crystal, space group, functional, remark, predicted band gap [eV]
orthorhombic Ti₂ReBe, No. 51, ML-r2SCAN, -, 0.00
orthorhombic LaAuAl₂, No. 63, ML-r2SCAN, -, 0.00
trigonal Cu₂MnWS₅, No. 143, ML-r²SCAN+rVV10, -, 0.06
cubic PtTiRuIr, No. 216, ML-r2SCAN, -, 0.00
trigonal KCu₂PSe₄, No. 152, ML-r²SCAN+rVV10, -, 1.14
tetragonal Sc₂Fe₄SiNi₂Ge₄, No. 119, ML-r2SCAN, -, 0.00
orthorhombic Ac₂ClF₅, No. 71, ML-r2SCAN, -, 6.54
monoclinic Sr₅Er₈Mg₂Zn₂O₂₁, No. 4, ML-r2SCAN, 4f levels left out, 4.00